{"formula": "CaCdO2", "sg": "P3_121", "xc": "ML-r2SCAN meta-GGA", "predicted gap slope with log volume [eV]": -1.85}
{"formula": "Na9Li3W3S10O5", "sg": "P2_12_12_1", "xc": "ML-r2SCAN meta-GGA", "predicted gap slope with log volume [eV]": 0.28}
{"formula": "YGaCu2B2Se7", "sg": "P2_1/m", "xc": "ML-r2SCAN+rVV10", "predicted gap slope with log volume [eV]": 0.81}
{"formula": "C13H10MgN2O4", "sg": "P21", "xc": "ML-r2SCAN+rVV10", "predicted gap slope with log volume [eV]": 1.35}
{"formula": "La4Ga5As5Se6", "sg": "P21", "xc": "ML-r2SCAN meta-GGA", "predicted gap slope with log volume [eV]": 0.52}
{"formula": "Ba3La2MnCrO10", "sg": "Pnma", "xc": "ML-r2SCAN+U", "predicted gap slope with log volume [eV]": 2.48}
{"formula": "NdPbO3", "sg": "P63cm", "xc": "ML-r2SCAN+U", "remark": "4f levels left out", "predicted gap slope with log volume [eV]": -1.43}
{"formula": "Ba2YSbO6", "sg": "C2/m", "xc": "ML-r2SCAN+U", "predicted gap slope with log volume [eV]": -9.57}
{"formula": "Ba12FeSn3S20", "sg": "Pm", "xc": "ML-r2SCAN+rVV10", "predicted gap slope with log volume [eV]": 0.20}
{"formula": "MgSiAs2", "sg": "I-42d", "xc": "ML-r2SCAN meta-GGA", "predicted gap slope with log volume [eV]": 2.54}
{"formula": "BaSrCaMoS6", "sg": "F-43m", "xc": "ML-r2SCAN meta-GGA", "predicted gap slope with log volume [eV]": 1.24}
{"formula": "Tb2HfS5", "sg": "P-1", "xc": "ML-r2SCAN meta-GGA", "remark": "4f levels left out", "predicted gap slope with log volume [eV]": 2.32}